Estimated by a model fitted to DFT

| Formula | System | Method | Remark | Transition level for +2/0 relative to the VBM [eV] |
|---|---|---|---|---|
| polar orthorhombic HfO2 | W on Hf's site next to interstitial O | ML-estimated HSE06 | shallow levels aren't counted | 1.81 |